Surrogate-model predictions

{"formula": "ZnTe (111)A (F4̄3m) covered by Al (111) (Fm3̄m)", "xc": "surrogate r2SCAN+rVV10", "remark": "this method failed a lab check: work of separation", "interface separation energy [J m-2]": 0.6}
{"formula": "AgAlS₂ (101) (I4̄2d) covered by PdHg (101) (P4/mmm)", "xc": "surrogate r2SCAN+rVV10", "remark": "this method failed a lab check: work of separation", "interface separation energy [J m-2]": 1.01}
{"formula": "LaYO₃ (001) (Pnma) covered by Cr (100) (Im3̄m)", "xc": "surrogate r2SCAN+rVV10", "remark": "this method failed a lab check: work of separation", "interface separation energy [J m-2]": 1.56}
{"formula": "MgAl₂O₄ (111) (Fd3̄m) covered by Zr₂InN (0001) (P6₃/mmc)", "xc": "surrogate r2SCAN+rVV10", "remark": "this method failed a lab check: work of separation", "interface separation energy [J m-2]": 2.52}